- α-W(110)/HfTe₂(0001): ML-r2SCAN+rVV10 contact potential difference 0.12 eV
- Cu2InAl (space group Pmmn): ML-r2SCAN Fermi velocity v_F (rms) 10.1 ×10⁵ m/s
- RuNi₂Ga₂ (space group P4/nmm): ML-r2SCAN interband contribution to ε_2 at 2 eV 18.7
- CaRhGa (space group Pnma): ML-r2SCAN reflectance at 550 nm 57.6 %
- Na₂CeTeO₆ (space group Fm3̄m): ML-r2SCAN shifted to the HSE06 gap+SOC absorption coefficient at 589 nm from direct transitions 0.0 per μm
- Y₆B₁₂MoPt₁₁Rh₁₃ (space group P1): ML-r2SCAN T_vis of a 10 nm film 22.0 %
- Sr2Al3SeOF9 (space group R-3m): ML-r2SCAN ab-plane hole mass 3.4 m_0
- (0001)-oriented C3A surface (space group P3̄c1), from the bulk band edges: ML-HSE06 CBM depth below vacuum 0.41 eV
- ScW2Fe4Ge4 (space group Immm): ML-r2SCAN reflectance at 450 nm 49.1 %
- TaCrB₂ (space group Amm2): ML-r2SCAN interband contribution to ε_2 at 1.5 eV 23.6
- SrCaCrTaO₆ (space group Pc): ML-r2SCAN+U and HSE06 maximum g_33 over all directions 9 mV m/N